{"compound": "CdBeTe2", "space_group": "I-42d", "system": "Li on Cd's site", "method": "ML-hybrid DFT (HSE06)", "remark": "further charges may be stable", "transition level ε(−1/0) measured down from the CBM [eV]": 2.64}
{"compound": "monoclinic AgLaCaTe3", "space_group": "P21/m, No. 11", "system": "Al substitutional on La (Al_La)", "method": "ML-r²SCAN+rVV10 with HSE06 band edges", "remark": "further charges may be stable", "transition level ε(−1/0) measured down from the CBM [eV]": 0.01}
{"compound": "monoclinic C15H13F", "space_group": "Cc, No. 9", "system": "O substitutional on F (O_F)", "method": "ML-hybrid DFT (HSE06)", "remark": "further charges may be stable", "transition level ε(−1/0) measured down from the CBM [eV]": 1.66}
{"compound": "B3 ZnO", "system": "antisite Zn on the O sublattice (Zn_O)", "method": "ML-hybrid DFT (HSE06)", "remark": "further charges may be stable", "transition level ε(−1/0) measured down from the CBM [eV]": 0.01}
{"compound": "orthorhombic Ga4LaNaS8", "space_group": "Fddd, No. 70", "system": "Mg substitutional on Ga (Mg_Ga)", "method": "ML-r²SCAN with HSE06 band edges", "remark": "further charges may be stable", "transition level ε(−1/0) measured down from the CBM [eV]": 2.61}
{"compound": "rhombohedral ZrBaO3", "space_group": "R-3c, No. 167", "system": "N substitutional on O (N_O)", "method": "ML-r²SCAN with HSE06 band edges", "remark": "further charges may be stable", "transition level ε(−1/0) measured down from the CBM [eV]": 2.81}
{"compound": "WO(P2O7)", "space_group": "C2/m", "system": "Ta on W's site", "method": "ML-DD-RSH-CAM", "remark": "further charges may be stable", "transition level ε(−1/0) measured down from the CBM [eV]": 2.79}
{"compound": "monoclinic TiScNa2S4", "space_group": "P2/m, No. 10", "system": "P substitutional on S (P_S)", "method": "ML-DD-RSH-CAM", "remark": "further charges may be stable", "transition level ε(−1/0) measured down from the CBM [eV]": 1.17}
{"compound": "orthorhombic Na5SbS4", "space_group": "Cmc21, No. 36", "system": "antisite Sb on the S sublattice (Sb_S)", "method": "ML-r²SCAN with HSE06 band edges", "remark": "further charges may be stable", "transition level ε(−1/0) measured down from the CBM [eV]": 1.30}
{"compound": "monoclinic Hg2Ge2AsP3", "space_group": "C2, No. 5", "system": "N substitutional on As (N_As)", "method": "ML-hybrid DFT (HSE06)", "remark": "further charges may be stable", "transition level ε(−1/0) measured down from the CBM [eV]": 0.01}
{"compound": "orthorhombic TeO2", "space_group": "P212121, No. 19", "system": "Fe substitutional on Te (Fe_Te)", "method": "ML-hybrid DFT (HSE06)", "remark": "further charges may be stable", "transition level ε(−1/0) measured down from the CBM [eV]": 3.47}
{"compound": "GaGeTe", "space_group": "R-3m", "system": "N on Te's site", "method": "ML-hybrid DFT (HSE06)", "remark": "further charges may be stable", "transition level ε(−1/0) measured down from the CBM [eV]": 0.85}
{"compound": "Li6Cd2HgO12", "space_group": "Pca21", "system": "O vacancy", "method": "ML-hybrid DFT (HSE06)", "remark": "further charges may be stable", "transition level ε(−1/0) measured down from the CBM [eV]": 1.09}
{"compound": "Zn2Sn2AsP3", "space_group": "C2", "system": "Al on Sn's site", "method": "ML-r²SCAN with HSE06 band edges", "remark": "further charges may be stable", "transition level ε(−1/0) measured down from the CBM [eV]": 1.39}
{"compound": "tetragonal ZnCdGe2P4", "space_group": "I-4, No. 82", "system": "Li substitutional on Cd (Li_Cd)", "method": "ML-hybrid DFT (HSE06)", "remark": "further charges may be stable", "transition level ε(−1/0) measured down from the CBM [eV]": 1.83}
{"compound": "monoclinic BiTiSr9Te6", "space_group": "C2/m, No. 12", "system": "Nd substitutional on Bi (Nd_Bi)", "method": "ML-r²SCAN+rVV10 with HSE06 band edges", "remark": "further charges may be stable; 4f levels left out", "transition level ε(−1/0) measured down from the CBM [eV]": 0.35}
{"compound": "rhombohedral WCa3O6", "space_group": "R-3, No. 148", "system": "Au substitutional on Ca (Au_Ca)", "method": "ML-r²SCAN with HSE06 band edges", "remark": "further charges may be stable", "transition level ε(−1/0) measured down from the CBM [eV]": 2.28}
{"compound": "orthorhombic MgSr3Se4", "space_group": "Cmmm, No. 65", "system": "Ag substitutional on Mg (Ag_Mg)", "method": "ML-DD-RSH-CAM", "remark": "further charges may be stable", "transition level ε(−1/0) measured down from the CBM [eV]": 2.46}
{"compound": "cubic RuGe", "space_group": "P213, No. 198", "system": "Li substitutional on Ge (Li_Ge)", "method": "ML-DD-RSH-CAM", "remark": "further charges may be stable", "transition level ε(−1/0) measured down from the CBM [eV]": 0.56}
{"compound": "monoclinic GaInTe3", "space_group": "Cc, No. 9", "system": "antisite Te on the Ga sublattice (Te_Ga)", "method": "ML-hybrid DFT (HSE06)", "remark": "further charges may be stable", "transition level ε(−1/0) measured down from the CBM [eV]": 0.85}
{"compound": "monoclinic Zn2Hg2TeS3", "space_group": "C2, No. 5", "system": "Te-site vacancy (V_Te)", "method": "ML-r²SCAN+rVV10 with HSE06 band edges", "remark": "further charges may be stable", "transition level ε(−1/0) measured down from the CBM [eV]": 0.15}
{"compound": "rhombohedral K3BO3", "space_group": "R-3c, No. 167", "system": "Cl substitutional on O (Cl_O)", "method": "ML-hybrid DFT (HSE06)", "remark": "further charges may be stable", "transition level ε(−1/0) measured down from the CBM [eV]": 0.58}
{"compound": "monoclinic CdAg2SiTe3Se", "space_group": "P21/c, No. 14", "system": "Ag-site vacancy (V_Ag)", "method": "ML-DD-RSH-CAM", "remark": "further charges may be stable", "transition level ε(−1/0) measured down from the CBM [eV]": 1.29}
{"compound": "monoclinic Rb2CO3", "space_group": "C2/c, No. 15", "system": "F substitutional on O (F_O)", "method": "ML-hybrid DFT (HSE06)", "remark": "further charges may be stable", "transition level ε(−1/0) measured down from the CBM [eV]": 1.91}
{"compound": "SrMg5P4", "space_group": "P-3m1", "system": "Li on Sr's site", "method": "ML-r²SCAN+rVV10 with HSE06 band edges", "remark": "further charges may be stable", "transition level ε(−1/0) measured down from the CBM [eV]": 1.80}
{"compound": "tetragonal Ga2TeSe2", "space_group": "I41md, No. 109", "system": "F substitutional on Te (F_Te)", "method": "ML-r²SCAN+rVV10 with HSE06 band edges", "remark": "further charges may be stable", "transition level ε(−1/0) measured down from the CBM [eV]": 1.21}
{"compound": "ErCrO4F", "space_group": "P21/c", "system": "Cr on Er's site", "method": "ML-hybrid DFT (HSE06)", "remark": "further charges may be stable; 4f levels left out", "transition level ε(−1/0) measured down from the CBM [eV]": 0.77}
{"compound": "hexagonal TaKO2", "space_group": "P63/mmc, No. 194", "system": "O-site vacancy (V_O)", "method": "ML-hybrid DFT (HSE06)", "remark": "further charges may be stable", "transition level ε(−1/0) measured down from the CBM [eV]": 0.50}
{"compound": "orthorhombic AuLaBaTeSe2", "space_group": "Cmcm, No. 63", "system": "N substitutional on Te (N_Te)", "method": "ML-r²SCAN+rVV10 with HSE06 band edges", "remark": "further charges may be stable", "transition level ε(−1/0) measured down from the CBM [eV]": 1.69}
{"compound": "orthorhombic YLi2SbS4", "space_group": "Imma, No. 74", "system": "antisite Sb on the S sublattice (Sb_S)", "method": "ML-hybrid DFT (HSE06)", "remark": "further charges may be stable", "transition level ε(−1/0) measured down from the CBM [eV]": 1.41}
{"compound": "double perovskite TiZnLa2O6", "system": "H at an interstitial site (H_i)", "method": "ML-hybrid DFT (HSE06)", "remark": "further charges may be stable", "transition level ε(−1/0) measured down from the CBM [eV]": 0.74}
{"compound": "tetragonal In3Li3SiGe2O12", "space_group": "I-4, No. 82", "system": "O-site vacancy (V_O)", "method": "ML-hybrid DFT (HSE06)", "remark": "further charges may be stable", "transition level ε(−1/0) measured down from the CBM [eV]": 0.01}